Surrogate-model predictions

crystal & functional & remark & W_sep [J m-2] \\
\hline
Be(0001) on PdCoO2(01−11) (delafossite structure) & ML-r²SCAN+rVV10 & this method has passed no lab check, and failed one on pairs that react & 3.5 \\
BaS(100)/SrTiO3(100) junction & ML-r²SCAN+rVV10 & - & 0.7 \\
MnIr(112)/TiGa3(112) junction & ML-r²SCAN+rVV10 & - & 3.6 \\
MgAl2O4(110)/CaZrO3(100) junction & ML-r²SCAN+rVV10 & - & 2.8 \\
Ba3SnO(110)/Bi2GeTe4(0001) junction & ML-r²SCAN+rVV10 & this method failed a lab check: work of separation & 0.8 \\
ScNi2(100)/HfN(100) junction & ML-r²SCAN+rVV10 & - & 2.7 \\
KH(110)/NaErS2(10-14) junction & ML-r²SCAN+rVV10 & - & 0.5 \\
ZrRu(110)/Mg2PN3(100) junction & ML-r²SCAN+rVV10 & this method failed a lab check: work of separation & 1.6 \\
TmAu(110)/AgInSe2(101) junction & ML-r²SCAN+rVV10 & this method failed a lab check: work of separation & 1.8 \\
TiTc(100)/ThO2(110) junction & ML-r²SCAN+rVV10 & this method failed a lab check: work of separation & 1.7 \\
Zr5Te6(10-11)/ZnCl2(010) junction & ML-r²SCAN+rVV10 & this method failed a lab check: work of separation & 0.7 \\
P63/mmc Mg(0001) on Cmcm InVO4(010) & ML-r²SCAN+rVV10 & this method failed a lab check: work of separation & 2 \\
Nb(110)/PbTe(111) junction & ML-r²SCAN+rVV10 & this method failed a lab check: work of separation & 2 \\
LuPd(110)/Cu3Au(110) junction & ML-r²SCAN+rVV10 & - & 3 \\
Pca21 ZrO2(100) on P-421m BaS3(001) & ML-r²SCAN+rVV10 & - & 0.6 \\
Nb2AlC(0001)/SrHg(111) junction & ML-r²SCAN+rVV10 & - & 2.3 \\